These notes report only estimates from a machine-learned model of what the named methods would give, not calculations or measurements. Some random noise has been added.

[ML-predicted HSE06] The pair dissociation energy (energy needed to split the neutral pair into isolated neutral defects) for the nearest-neighbour configuration of Cd at a site normally held by Ga and interstitial Fe in GaAs is about 1.52 eV.
Evaluating the relaxed work of separation (impurity left on the energetically preferred surface) for Sb(0001) deposited over 6.2 atoms/nm² of S on fluorite-type SrF2(111) (remark: not checked against measurements) with ML-predicted r2SCAN gives 0.00 J/m².
Turning to a defect pair in monolayer MoTe2 with an added Ru atom on top of the layer next to one Sr atom in place of a host Te atom, the ML-predicted HSE06 neutral-pair binding energy (positive when the pair is more stable than its separate neutral parts) amounts to 1.16 eV.
In this work, the overall cluster binding energy (all species neutral, positive when more stable than the fully separated parts) for the vacancy-dopant cluster B3V in germanium at the ML-predicted HSE06 level is 0.1 eV.
Property: pairing energy (isolated neutral defects minus neutral pair, positive if bound); system: Sr at a site normally held by Ge paired with the C interstitial at nearest-neighbour distance in germanium; ML-predicted HSE06 value: 2.0 eV.
